According to ML-r2SCAN, a (10-11) slab of Ge3Ir3Mg in No. 148 has a WF of 4.43 eV.